Learned estimates of DFT results for real and hypothetical materials

ZnSrGe in #62 by ML-r²SCAN => universal anisotropy index 0.41
Pd6Sn2Sb in P-62m by ML-r²SCAN => volume 17.3 Å³ per atom
K2SiAs5F9 in #146 by ML-r²SCAN => highest polar longitudinal frequency 809 cm-1
AuNi5Si2 in Immm by ML-r²SCAN => resistivity times mean free path 13.2 ×10⁻¹⁶ Ω m²